Approximate values: calculated results with some random noise added.

The table lists the approximate r²SCAN+rVV10 with HSE06 band edges conduction band discontinuity ΔEc (positive if higher in InGaO3) for InGaO3(0001) (P6_3/mmc)/ScAl3N4(010) (Cm) [wurtzite (11-20)] as about -3.39 eV.
Applied to InP(110) (F-43m)/BN(0001) (P6_3/mmc), approximate r²SCAN+rVV10 with HSE06 band edges gives the conduction band discontinuity ΔEc (positive if higher in InP) as about -2.36 eV.
The entry for MoS2(0001) (R3m)/Ga2AsP(112) (P-4m2) [zincblende (110)] records the approximate r²SCAN+rVV10 with HSE06 band edges conduction band discontinuity ΔEc (positive if higher in MoS2) as about -0.60 eV.
We report the approximate r²SCAN+rVV10 with HSE06 band edges conduction band discontinuity ΔEc (positive if higher in SnSe) for SnSe(100) (Pnma)/OsAl2(110) (I4/mmm) as about -0.6 eV.
In the case of InI(010) (Cmcm)/MgTe2(110) (Pa-3), the conduction band discontinuity ΔEc (positive if higher in InI) from approximate r²SCAN+rVV10 with HSE06 band edges is 0.0 eV.
[approximate r²SCAN+rVV10 with HSE06 band edges] The conduction band discontinuity ΔEc (positive if higher in Zr3GeO8) for Zr3GeO8(001) (I-42m)/SiO2(001) (P4_12_12) is about -0.82 eV.
Entry for ZnSe(110) (F-43m)/K3As(0001) (P6_3/mmc): approximate r²SCAN+rVV10 with HSE06 band edges conduction band discontinuity ΔEc (positive if higher in ZnSe) = -0.65 eV.
Estimated conduction band discontinuity ΔEc (positive if higher in AlAs) for AlAs(110) (F-43m)/BAs(110) (F-43m) (approximate r²SCAN+rVV10 with HSE06 band edges): -0.82 eV.
We consider R-3m Bi2Te3(0001) on F-43m AlSb(111)B, for which the approximate r²SCAN+rVV10 with HSE06 band edges conduction band discontinuity ΔEc (positive if higher in Bi2Te3) is about -2.43 eV.
Modelling K3AuO(110) (Pm-3m)/Au2O3(010) (Fdd2) with approximate r²SCAN+rVV10 with HSE06 band edges, one finds that the conduction band discontinuity ΔEc (positive if higher in K3AuO) is about -0.31 eV.
The approximate r²SCAN+rVV10 with HSE06 band edges value of the conduction band discontinuity ΔEc (positive if higher in ZnCl2) for ZnCl2(110) (Pna2_1)/MgAl2C2(0001) (P-3m1) is -0.58 eV.
For a system consisting of GeTe(110) (Fm-3m)/InNbO4(110) (P2/c), the approximate r²SCAN+rVV10 with HSE06 band edges conduction band discontinuity ΔEc (positive if higher in GeTe) is about -1.03 eV.
For the conduction band discontinuity ΔEc (positive if higher in SrTiO3) for SrTiO3(110) (Pm-3m)/RbIO3(11-20) (R3m), the approximate r²SCAN+rVV10 with HSE06 band edges value is 0.0 eV.
